Machine-learning estimates, not calculations

Calculations on orthorhombic Ru5Si3 (100) covered by hexagonal Ti (0001) with ML-predicted r2SCAN+rVV10 yield an ideal work of separation of 5.61 J m⁻². Calculations on hexagonal Be (10-10) covered by tetragonal Hf2Ge (101) with ML-predicted r2SCAN+rVV10 yield an ideal work of separation of 2.87 J m⁻². Calculations on P6/mmm MgB2(10-11) on P4/mbm Mo3B2(110) with ML-predicted r2SCAN+rVV10 yield an ideal work of separation of 5.01 J m⁻². Calculations on Fm-3m Fe3Si(110) on P213 PdGa(110) with ML-predicted r2SCAN+rVV10 yield an ideal work of separation of 2.94 J m⁻². Calculations on I4/mmm Ba2ZrO4(001) on P4/nmm PrOBr(001) with ML-predicted r2SCAN+rVV10 yield an ideal work of separation of 0.31 J m⁻². Calculations on orthorhombic CsS (010) covered by trigonal CaI2 (0001) with ML-predicted r2SCAN+rVV10 yield an ideal work of separation of 0.16 J m⁻². Calculations on orthorhombic IrSi (011) covered by tetragonal CuAu (101) with ML-predicted r2SCAN+rVV10 yield an ideal work of separation of 2.62 J m⁻². Calculations on orthorhombic SrZnO2 (001) covered by cubic ScAl3 (111) with ML-predicted r2SCAN+rVV10 (remark: this method failed a lab check: work of separation) yield an ideal work of separation of 1.63 J m⁻². Calculations on orthorhombic SrY2O4 (001) covered by cubic NiAl (110) with ML-predicted r2SCAN+rVV10 (remark: this method failed a lab check: work of separation) yield an ideal work of separation of 1.31 J m⁻². With ML-predicted r2SCAN+rVV10, we obtain for orthorhombic CaBr2 (010) covered by cubic Ta (110) (remark: this method failed a lab check: work of separation) an ideal work of separation of 0.72 J m⁻². Calculations on SiO2 (100) [P41212] covered by tetragonal MoO2 (100) with ML-predicted r2SCAN+rVV10 (remark: this method failed a lab check: work of separation) yield an ideal work of separation of 2.75 J m⁻². With ML-predicted r2SCAN+rVV10, we obtain for cubic Mg2GeO4 (111) covered by orthorhombic Pd2B (101) (remark: this method failed a lab check: work of separation) an ideal work of separation of 2.14 J m⁻². With ML-predicted r2SCAN+rVV10, we obtain for orthorhombic LaInO3 (110) covered by hexagonal WN (0001) (remark: this method failed a lab check: work of separation) an ideal work of separation of 2.86 J m⁻². Calculations on P6/mmm ThNi2(10-10) on P63/mmc Zr2N2S(0001) with ML-predicted r2SCAN+rVV10 (remark: this method failed a lab check: work of separation) yield an ideal work of separation of 2.48 J m⁻². With ML-predicted r2SCAN+rVV10, we obtain for cubic LaBi (100) covered by monoclinic Cu6Sn5 (100) an ideal work of separation of 1.17 J m⁻². Calculations on Sc2Si2O7 (110) (thortveitite structure) covered by V (110) with ML-predicted r2SCAN+rVV10 (remark: this method failed a lab check: a work of adhesion's change between two substrates) yield an ideal work of separation of 1.71 J m⁻². Calculations on hexagonal Zn (0001) covered by rhombohedral NiS (02-21) with ML-predicted r2SCAN+rVV10 yield an ideal work of separation of 1.21 J m⁻². Calculations on rhombohedral RbLaSe2 (10-14) covered by tetragonal HfSiO4 (101) with ML-predicted r2SCAN+rVV10 yield an ideal work of separation of 0.93 J m⁻². Calculations on orthorhombic Ca2SnO4 (010) covered by hexagonal Mg (10-11) with ML-predicted r2SCAN+rVV10 (remark: this method failed a lab check: work of separation) yield an ideal work of separation of 3.07 J m⁻². Calculations on trigonal HfTe2 (0001) covered by tetragonal Nb3B2 (100) with ML-predicted r2SCAN+rVV10 yield an ideal work of separation of 1.51 J m⁻². With ML-predicted r2SCAN+rVV10, we obtain for tetragonal MoO2 (101) covered by tetragonal Pd4Se (110) an ideal work of separation of 2.16 J m⁻². With ML-predicted r2SCAN+rVV10, we obtain for tetragonal RuIn3 (001) covered by cubic Cu15Si4 (100) (remark: this method failed a lab check: work of separation) an ideal work of separation of 2.31 J m⁻². Calculations on trigonal Er2O2Se (0001) covered by orthorhombic Rb2Se3 (110) with ML-predicted r2SCAN+rVV10 yield an ideal work of separation of 0.4 J m⁻². Calculations on P-62m Pt2Ge(10-11) on Fm-3m TiC(100) with ML-predicted r2SCAN+rVV10 yield an ideal work of separation of 2.61 J m⁻².